# Learned estimates of DFT results

At the ML-r2SCAN meta-GGA level, monoclinic Ca21Zr3VGe8Au7 [P21/m] shows a Fermi-level density of states of 0.289 per eV per atom.
At the ML-r²SCAN+rVV10 level, monoclinic La4Bi2N2Ga [C2/m] shows a Fermi-level density of states of 0.275 per eV per atom.
At the ML-r2SCAN meta-GGA level, monoclinic SrMg4BIr8Ru4 [P2/m] shows a Fermi-level density of states of 0.685 per eV per atom.
At the ML-r2SCAN meta-GGA level, NbAlIn6Cu2Sn [R3m] shows a Fermi-level density of states of 0.400 per eV per atom.
According to ML-r2SCAN meta-GGA, orthorhombic intermetallic Ca2Ga5Bi [Pbam] has a Fermi-level density of states of 0.382 per eV per atom.
According to ML-r2SCAN meta-GGA, GaNiAg13 [P-1] has a Fermi-level density of states of 0.299 per eV per atom.
According to ML-r2SCAN meta-GGA, tetragonal scandium zirconium aluminum nitride Sc2ZrAlN [P4/mmm] has a Fermi-level density of states of 0.520 per eV per atom.
At the ML-r2SCAN meta-GGA level, monoclinic intermetallic YCaCo [C2/m] shows a Fermi-level density of states of 0.629 per eV per atom.